Task: estimate the ML-HSE06 + spin-orbit coupling result for the In₀.₅Ga₀.₅As₀.₉₃₇₅Sb₀.₀₆₂₅/Cd₀.₄₃₇₅Mg₀.₅₆₂₅S₀.₄₃₇₅Se₀.₅₆₂₅ heterojunction, pseudomorphic on InP(110) (remark: this method failed a lab check).
Answer: hole barrier from In₀.₅Ga₀.₅As₀.₉₃₇₅Sb₀.₀₆₂₅ into Cd₀.₄₃₇₅Mg₀.₅₆₂₅S₀.₄₃₇₅Se₀.₅₆₂₅ 1.67 eV

Task: estimate the ML-HSE06 + spin-orbit coupling result for the InAs₁₋ₓSbₓ (x = 0.0625)/CdₓMg₁₋ₓSe (x = 0.4375) heterojunction, pseudomorphic on InAs₀.₉₃₇₅Sb₀.₀₆₂₅(110) (remark: this method failed a lab check).
Answer: hole barrier from InAs₀.₉₃₇₅Sb₀.₀₆₂₅ into Cd₀.₄₃₇₅Mg₀.₅₆₂₅Se 1.36 eV

Q: What does ML-HSE06 + spin-orbit coupling give for In0.125Al0.5Ga0.375P/GaAs on In0.875Al0.125P(110) (remark: this method failed a lab check)?
A: The hole barrier from In₀.₁₂₅Al₀.₅Ga₀.₃₇₅P into GaAs is -0.58 eV.

Task: estimate the ML-HSE06 + spin-orbit coupling result for the InₓAl₁₋ₓSb (x = 0.0625)/InₓAl₁₋ₓAs (x = 0.3125) heterojunction, pseudomorphic on In₀.₃₇₅Ga₀.₆₂₅As(001) (remark: this method failed a lab check).
Answer: hole barrier from In₀.₀₆₂₅Al₀.₉₃₇₅Sb into In₀.₃₁₂₅Al₀.₆₈₇₅As 0.96 eV

Q: What does ML-HSE06 + spin-orbit coupling give for the AlAs₁₋ₓPₓ (x = 0.3125)/Al₀.₃₁₂₅Ga₀.₆₈₇₅As₀.₈₁₂₅P₀.₁₈₇₅ heterojunction, pseudomorphic on AlAs₀.₈₇₅Sb₀.₁₂₅(001) (remark: this method failed a lab check)?
A: The hole barrier from AlAs₀.₆₈₇₅P₀.₃₁₂₅ into Al₀.₃₁₂₅Ga₀.₆₈₇₅As₀.₈₁₂₅P₀.₁₈₇₅ is -0.45 eV.

Q: What does ML-HSE06 + spin-orbit coupling give for the InₓGa₁₋ₓP (x = 0.6875)/GaAs₁₋ₓPₓ (x = 0.5) heterojunction, pseudomorphic on GaAs(001) (remark: this method failed a lab check)?
A: The hole barrier from In₀.₆₈₇₅Ga₀.₃₁₂₅P into GaAs₀.₅P₀.₅ is -0.24 eV.

Q: What does ML-HSE06 + spin-orbit coupling give for the InₓGa₁₋ₓAs (x = 0.875)/In₀.₁₂₅Al₀.₁₈₇₅Ga₀.₆₈₇₅Sb heterojunction, pseudomorphic on In₀.₉₃₇₅Ga₀.₀₆₂₅As(001) (remark: this method failed a lab check)?
A: The hole barrier from In₀.₈₇₅Ga₀.₁₂₅As into In₀.₁₂₅Al₀.₁₈₇₅Ga₀.₆₈₇₅Sb is -0.61 eV.

Task: estimate the ML-HSE06 + spin-orbit coupling result for the Al₀.₆₈₇₅Ga₀.₃₁₂₅As₀.₃₇₅Sb₀.₆₂₅/In₀.₈₁₂₅Al₀.₁₈₇₅As₀.₈₇₅P₀.₁₂₅ heterojunction, pseudomorphic on InP(001) (remark: this method failed a lab check).
Answer: hole barrier from Al₀.₆₈₇₅Ga₀.₃₁₂₅As₀.₃₇₅Sb₀.₆₂₅ into In₀.₈₁₂₅Al₀.₁₈₇₅As₀.₈₇₅P₀.₁₂₅ 0.34 eV

Q: What does ML-HSE06 + spin-orbit coupling give for GaAs0.3125Sb0.6875/Al0.375Ga0.625As0.125P0.875 on InP(001) (remark: this method failed a lab check)?
A: The hole barrier from GaAs₀.₃₁₂₅Sb₀.₆₈₇₅ into Al₀.₃₇₅Ga₀.₆₂₅As₀.₁₂₅P₀.₈₇₅ is 0.81 eV.

Task: estimate the ML-HSE06 + spin-orbit coupling result for the CdS₀.₀₆₂₅Se₀.₃₁₂₅Te₀.₆₂₅/MgS₁₋ₓTeₓ (x = 0.875) heterojunction, pseudomorphic on CdS₀.₂₅Te₀.₇₅(001) (remark: this method failed a lab check).
Answer: hole barrier from CdS₀.₀₆₂₅Se₀.₃₁₂₅Te₀.₆₂₅ into MgS₀.₁₂₅Te₀.₈₇₅ 0.49 eV

Task: estimate the ML-HSE06 + spin-orbit coupling result for the Si₁₋ₓGeₓ (x = 0.625)/InₓAl₁₋ₓP (x = 0.6875) heterojunction, pseudomorphic on GaP(110) (remark: this method failed a lab check).
Answer: hole barrier from Si₀.₃₇₅Ge₀.₆₂₅ into In₀.₆₈₇₅Al₀.₃₁₂₅P 0.69 eV

Task: estimate the ML-HSE06 + spin-orbit coupling result for Al0.9375Ga0.0625As/In0.3125Ga0.6875P on GaAs(001) (remark: this method failed a lab check).
Answer: hole barrier from Al₀.₉₃₇₅Ga₀.₀₆₂₅As into In₀.₃₁₂₅Ga₀.₆₈₇₅P -0.12 eV

Task: estimate the ML-HSE06 + spin-orbit coupling result for the AlAs₁₋ₓSbₓ (x = 0.25)/InₓAl₁₋ₓAs (x = 0.4375) heterojunction, pseudomorphic on In₀.₄₃₇₅Al₀.₅₆₂₅As₀.₄₃₇₅P₀.₅₆₂₅(110) (remark: this method failed a lab check).
Answer: hole barrier from AlAs₀.₇₅Sb₀.₂₅ into In₀.₄₃₇₅Al₀.₅₆₂₅As 0.05 eV

Task: estimate the ML-HSE06 + spin-orbit coupling result for Si0.65625Ge0.34375/Zn0.375Mg0.625S0.4375Se0.5625 on ZnSe(001) (remark: this method failed a lab check).
Answer: hole barrier from Si₀.₆₅₆₂₅Ge₀.₃₄₃₇₅ into Zn₀.₃₇₅Mg₀.₆₂₅S₀.₄₃₇₅Se₀.₅₆₂₅ 1.80 eV

Q: What does ML-HSE06 + spin-orbit coupling give for the InₓAl₁₋ₓN (x = 0.3125)/MgO heterojunction, pseudomorphic on ZnO(0001) (remark: this method failed a lab check)?
A: The hole barrier from In₀.₃₁₂₅Al₀.₆₈₇₅N into MgO is 0.71 eV.

Q: What does ML-HSE06 + spin-orbit coupling give for In0.375Al0.625As0.6875Sb0.3125/Al0.9375Ga0.0625As0.6875Sb0.3125 on AlSb(001) (remark: this method failed a lab check)?
A: The hole barrier from In₀.₃₇₅Al₀.₆₂₅As₀.₆₈₇₅Sb₀.₃₁₂₅ into Al₀.₉₃₇₅Ga₀.₀₆₂₅As₀.₆₈₇₅Sb₀.₃₁₂₅ is 0.03 eV.